Learned estimates of DFT results for known or invented materials (not simulated directly).

Q: What does ML-r2SCAN+rVV10 give for cubic Sr3SnO (100) on triclinic Bi4O7 (010)?
A: The interface dipole potential is -0.74 eV.

Q: What does ML-HSE06 give for Li2ThS3 in C2/m?
A: The predicted minimum vertical gap between the valence and conduction bands is 3.51 eV.